- Nb₂Se₃ on top of Si(001), with interfacial Se: ML-DFT (r2SCAN) interface energy 0.84 J/m²
- SiC (space group P3m1, No. 156), substitutional B impurity at the Si site, in the growth limit that most favours this defect: ML-r2SCAN with HSE06 band edges (remark: further charges may be stable) formation energy with Fermi level in mid gap 1.54 eV
- Sr in Ag at 600 K: ML-DFT (r2SCAN) free energy of segregation to grain boundaries -0.90 eV
- C₄H₁₂F₆Ho₁₀W (space group P1̄, No. 2): ML-hybrid DFT (HSE06) (remark: 4f levels left out) estimated band gap 0.93 eV
- LaGa0.25Sc0.75O3/CaSnO3 on BiScO3(001): an ML model of a dielectric-dependent hybrid with spin–orbit coupling (remark: this method failed a lab check) electron barrier from the first layer into the second -2.46 eV
- amorphous Si₀.₇₉La₀.₂₁OxNy (N/(N+O) = 0.05): ML-DFT (r2SCAN) (remark: a learned potential made the glass) formation energy -2.97 eV/atom
- Br dissolved in Mo at 700 K: ML-DFT (r2SCAN) free energy of segregation to grain boundaries -1.73 eV
- amorphous Al62Ba38 oxynitride with 21% N: ML-r2SCAN+rVV10 (remark: a learned potential made the glass) formation energy -2.77 eV/atom
- amorphous Co63B26Ti11: ML-DFT (r2SCAN) (remark: a learned potential made the glass) density 7.62 g/cm³
- CsRbAl₆O₄N₄ (space group I4₁/amd, No. 141): ML-r2SCAN+rVV10 mean electron effective mass 0.45 electron masses
- Ho₂IrCu (space group P2₁/m, No. 11): ML-DFT (r2SCAN) resistivity at 300 K 29.5 μΩ cm
- B2Cu2O5 (space group Pbcm): ML-r2SCAN+U bulk modulus 95 GPa